Approximate values from a learned model (not first-principles results)

Ta4InGeC2 (space group P-6m2); ML-DFT (r2SCAN); worst-axis resistivity scaling figure of merit ρ0 × λ 37.4 ×10⁻¹⁶ Ω m²
Ta2MoSe6 (space group C2/m); ML-r²SCAN+rVV10; worst-axis resistivity scaling figure of merit ρ0 × λ 204 ×10⁻¹⁶ Ω m²
Ti19Se20 (space group P1); ML-DFT (r2SCAN); worst-axis resistivity scaling figure of merit ρ0 × λ 134 ×10⁻¹⁶ Ω m²
LaYbAgPt (space group Pnma); ML-DFT (r2SCAN); worst-axis resistivity scaling figure of merit ρ0 × λ 28.7 ×10⁻¹⁶ Ω m²
CaRhZn2Ga (space group P4/mmm); ML-DFT (r2SCAN); worst-axis resistivity scaling figure of merit ρ0 × λ 22.5 ×10⁻¹⁶ Ω m²
CaNi2Pt9 (space group R-3m); ML-DFT (r2SCAN); worst-axis resistivity scaling figure of merit ρ0 × λ 19.8 ×10⁻¹⁶ Ω m²
CaDy8Mg3Sn8 (space group P4/mbm); ML-DFT (r2SCAN); worst-axis resistivity scaling figure of merit ρ0 × λ 74 ×10⁻¹⁶ Ω m²
Sr5Ac3Y2In3 (space group P-4m2); ML-DFT (r2SCAN); worst-axis resistivity scaling figure of merit ρ0 × λ 97 ×10⁻¹⁶ Ω m²
Nb3Ru9O4 (space group P6322); ML-DFT (r2SCAN); worst-axis resistivity scaling figure of merit ρ0 × λ 37.5 ×10⁻¹⁶ Ω m²
Hf6RuIn2 (space group P-62m); ML-DFT (r2SCAN); worst-axis resistivity scaling figure of merit ρ0 × λ 31.2 ×10⁻¹⁶ Ω m²
Co2Rh4GaAl (space group P4/mmm); ML-DFT (r2SCAN); worst-axis resistivity scaling figure of merit ρ0 × λ 18.1 ×10⁻¹⁶ Ω m²
La2IrGe3 (space group P6/mmm); ML-DFT (r2SCAN); worst-axis resistivity scaling figure of merit ρ0 × λ 31.1 ×10⁻¹⁶ Ω m²
Mg2Au5S (space group Pbam); ML-DFT (r2SCAN); worst-axis resistivity scaling figure of merit ρ0 × λ 25.5 ×10⁻¹⁶ Ω m²
BaIr2GaSi (space group I4mm); ML-DFT (r2SCAN); worst-axis resistivity scaling figure of merit ρ0 × λ 28.3 ×10⁻¹⁶ Ω m²
Y4ZnAl (space group P4/mmm); ML-DFT (r2SCAN); worst-axis resistivity scaling figure of merit ρ0 × λ 85 ×10⁻¹⁶ Ω m²
CaPtZn (space group P-6m2); ML-DFT (r2SCAN); worst-axis resistivity scaling figure of merit ρ0 × λ 16.2 ×10⁻¹⁶ Ω m²